{"compound": "NiO12SrTa4", "space_group": "Cmmm", "method": "ML-PBE0", "predicted bandgap [eV]": 4.57}
{"compound": "Ca6EuN5", "space_group": "Cmcm", "method": "ML-r2SCAN", "hole effective mass mh* [m_0]": 2.97}
{"compound": "amorphous Si59Ta41 oxide", "method": "ML-r2SCAN+rVV10", "remark": "a learned potential made the glass", "volumetric mass density [g/cm³]": 4.44}
{"compound": "non-crystalline Ti0.5Si0.5O2", "method": "ML-r2SCAN with HSE06's shift", "remark": "a learned potential made the glass; this method failed a lab check", "predicted Tauc-plot optical bandgap [eV]": 4.51}